Learned estimates of DFT results (not simulated directly)

Co(0001) on AlF3(10−10) (rhombohedral trifluoride structure) was studied in ML-r²SCAN+rVV10 with HSE06 band edges, where its n-type barrier height equals 2.9 eV. B on O's site in SrCu2HfO4 (P2/c) (in the growth that favours it most) was studied in ML-r²SCAN+rVV10 with HSE06 band edges (remark: further charges may be stable), where its midgap formation energy equals 7.4 eV. Within ML-r²SCAN+U, Mg15MnZnFe5O24 (F-43m) is found to have a formation energy of -2.6 eV atom⁻¹. Ga1 Ge1 Ni4 Zn2 (P4/mmm) was studied in ML-r2SCAN, where its bulk elastic modulus equals 175 GPa. Within ML-r²SCAN+rVV10, tetragonal ZnP2(001) on rhombohedral Bi2Se3(0001) (remark: this method failed a lab check) is found to have a separation work of 0.4 J m⁻². Yb3SbO (Pnma) was studied in ML-HSE06, where its predicted energy gap equals 0.6 eV. Within ML-HSE06, Ag1 Ca1 I1 S1 (Pnma) is found to have a predicted energy gap of 3.2 eV. monolayer MoS2 on Ru(10-10) was studied in ML-r²SCAN+rVV10 with HSE06 band edges (remark: this method failed a lab check), where its n-type barrier height equals 0.8 eV.